Learned estimates of DFT results for real and hypothetical materials (not simulated directly):

With ML-DFT-r2SCAN, we obtain for Mg9Zn2InRh [P4/mmm] a rigidity modulus of 27.5 GPa. Calculations on amorphous As36Ge30Sb6Ag28 with ML-r²SCAN+rVV10 (remark: a learned potential made the glass) yield a Young's modulus of elasticity of 50.1 GPa. Calculations on Gd5Sn3O [I4/mcm] with ML-DFT-r2SCAN yield a formation energy of -1.38 eV/atom. With ML-r²SCAN with HSE06 band edges, we obtain for the Pt7Cu/Ge (001) interface (remark: this method failed a lab check) an electron Schottky barrier of 0.66 eV. Calculations on the (01-15) surface plane of AgAsO3 [R-3] with ML-DFT-r2SCAN yield a valence band maximum below the vacuum level of 6.47 eV. With ML-r²SCAN+rVV10 with HSE06 band edges, we obtain for a PtSi (011) (Pnma) contact on Bi2Se3O10 (11-1) (C2/c) (remark: this method failed a lab check) an electron Schottky barrier of 1.13 eV. With ML-DFT-r2SCAN, we obtain for Ni6MoGe [C2/m] a formation energy of -0.10 eV/atom. Calculations on Sn4TeS3 [P-62m] with ML-r²SCAN+rVV10 yield an average LTC at 300 K excluding isotope scattering, from r2SCAN Boltzmann transport calculations of 1.26 W/m-K. Calculations on the (101) surface plane of BeV2B4 [Immm] with ML-DFT-r2SCAN yield a workfunction of 4.52 eV. Calculations on vacancy-mediated nickel self-diffusion in Cu2NiO3 [Pmn2_1] (ion charge: 2, path: the easiest) with ML-HSE06 on a learned potential's paths yield a migration energy of 1.19 eV. Calculations on amorphous 75.8BaO-24.2Al2O3 (mol%) with ML-r²SCAN with HSE06's shift (remark: a learned potential made the glass; this method failed a lab check) yield a predicted Tauc gap energy ET of 4.52 eV. With ML-DFT-r2SCAN, we obtain for Y3CuGa5 [P-62m] a rigidity modulus of 58 GPa. With ML-r²SCAN+rVV10 with HSE06 band edges, we obtain for a sulfur antisite on the zinc site (SZn) in ordered Hg0.5Zn0.5S [Pmn2_1] (under the most favorable growth conditions for the defect) (remark: further charges may be stable) a formation energy ΔEf with the Fermi level at the center of the bandgap of 1.63 eV. With ML-r²SCAN+U, we obtain for Ba3NaMn2O8 [P-3m1] an effective mass of electrons of 5.4 m_e. Calculations on ZrB4Te8 [C2/c] with ML-DFT-r2SCAN yield a rigidity modulus of 16.8 GPa. With ML-DFT-r2SCAN, we obtain for amorphous SiO2/HfO2 with a dipole layer of Cs oxide (remark: a learned potential made the glass; this method failed a lab check; the HfO2 is largely crystalline) a ΔVth of -2.185 V. Calculations on Cs4H3N7ClO2F4 [P-1] with ML-r²SCAN+rVV10 yield an effective mass of electrons of 17.9 m_e. Calculations on vacancy-mediated oxygen self-diffusion in Ra5SrO6 [C2/m] (ion charge: -2, path: the easiest) with ML-HSE06 on a learned potential's paths yield a migration energy of 0.76 eV. With ML-DFT-HSE06, we obtain for CrVF8 [P1] an electronic contribution to the dielectric constant of 2.71. Calculations on amorphous 53Al2O3-38Ta2O5-9La2O3 (mol%) with ML-r²SCAN+rVV10 (remark: a learned potential made the glass) yield a Young's modulus of elasticity of 113 GPa. Calculations on CrTi2F9 [C2] with ML-DFT-HSE06 yield a predicted VBM–CBM gap of 2.30 eV. Calculations on PdPt4S8 [C2/c] with ML-r²SCAN+D4 yield a predicted VBM–CBM gap of 0.15 eV. Calculations on amorphous Ge50Te25Se25 with ML-r²SCAN+rVV10 (remark: a learned potential made the glass) yield a formation energy per atom (E_form) of -0.02 eV/atom. With ML-r²SCAN, quasi-harmonic to first order, we obtain for LaNiGe [P4/nmm] a mean linear thermal expansion coefficient at 300 K from r2SCAN of 14.4 ppm/°C.